Surrogate-model predictions

4H-SiC, Al on C's site next to Sb on C's site by surrogate HSE06 → binding energy at E_F = the conduction band's bottom 0.41 eV
ZB GaAs, substitutional Ca on the Ga site as a nearest neighbour of a single B atom replacing Ga by ML-HSE06 → pair binding energy for a Fermi level at the conduction band's bottom 0.22 eV